Surrogate-model predictions

When the nearest-neighbour pair of an interstitial H atom and the Li_i defect in bixbyite In2O3 is calculated with estimated HSE06, the binding energy (positive if they attract) (Fermi level at mid-gap) is -0.22 eV.

We ran ML-HSE06 on mobile interstitial Mo in charge state +1 in β-Ga2O3 and found that its rate-limiting migration barrier is 0.59 eV.

When I on O's site next to Na on Si's site in zircon (ZrSiO4) is calculated with ML-predicted HSE06, the energy gain upon I_O(+1) + Na_Si(+1) → I_O–Na_Si(+2) is 3.05 eV.

When Li on Ti's site next to Nb on Ti's site in anatase TiO2 is calculated with ML-HSE06 (remark: shallow levels aren't counted), the ε(+2/+1) − E_V is 0.93 eV.

We ran ML-HSE06 on boron substituting for zirconium paired with a hafnium atom occupying a zirconium site in monoclinic ZrO2 (space group P21/c) and found that its Fermi-level-dependent binding energy at the host's own trapped hole's level is 0.01 eV.

We ran ML-estimated HSE06 on the Ag_Hf-In_Hf pair in monoclinic HfO2 and found that its neutral-state association energy is 0.82 eV.

When an aluminum atom occupying a silicon site next to an aluminum atom occupying a silicon site in 4H-SiC is calculated with estimated HSE06, the stabilization energy of the pair in Al_Si(-1) + Al_Si(-1) → Al_Si–Al_Si(-2) is -0.52 eV.

We ran estimated HSE06 on Zn occupying one Ga site with Y substituting for In as its nearest neighbour in InGaZnO4 (space group P2/m) (an ordered alloy) and found that its fixed-charge binding energy (q = +1) is 0.12 eV.

We ran surrogate HSE06 on the C-on-Ge substitution as a nearest neighbour of Sb on the Ge sublattice in germanium and found that its binding energy (positive if they attract) (C_Ge(0) + Sb_Ge(+1) → C_Ge–Sb_Ge(+1)) is -0.05 eV.

When the nearest-neighbour pair of P on the Ge sublattice and one K atom in place of a host Si atom in zinc-blende SiGe (an ordered alloy) is calculated with estimated HSE06, the defect-pair binding energy for K_Si(-1) + P_Ge(+1) → K_Si–P_Ge(0) is 1.52 eV.

When one Ni atom in an interstitial position immediately neighbouring one S atom in place of a host Si atom in diamond cubic Si (space group Fd-3m) is calculated with ML-HSE06, the E_B (neutral) is 0.43 eV.

When one Si atom in place of a host Al atom in the first coordination shell of one Fe atom in an interstitial position in α-Al2O3 is calculated with ML-HSE06, the binding energy (positive if they attract) (Si_Al(+1) + Fe_i(0) → Si_Al–Fe_i(+1)) is 0.32 eV.

We ran ML-HSE06 on the Ca_B-I_N pair in bulk hexagonal BN and found that its E_B (neutral) is 4.05 eV.

When the first-neighbour pair formed by Cl at an interstitial site and Sc on the Mo sublattice in 2H-MoS2 (space group P63/mmc) is calculated with estimated HSE06, the neutral complex dissociation energy is 1.95 eV.

When the B_C-V_C complex in diamond is calculated with ML-estimated HSE06, the equilibrium binding energy at the conduction band's bottom is 1.3 eV.

We ran ML-HSE06 on Cl replacing a N atom next to Sb in place of one Al atom in wurtzite AlN (remark: shallow levels aren't counted) and found that its +1/0 level, VBM-referenced is 4.14 eV.